Machine-learning estimates, not calculations

Q: What does ML-HSE06 give for a vanadium interstitial defect next to a nitrogen interstitial defect in HfO₂ (space group Pca2₁) (remark: shallow levels aren't counted)?
A: The E(-1/0) - E_VBM is 4.53 eV.

Q: What does ML-HSE06 give for an aluminum–aluminum defect pair (Al_Si–Al_C) in 4H-SiC (remark: shallow levels aren't counted)?
A: The E(+1/+2) - E_VBM is 0.12 eV.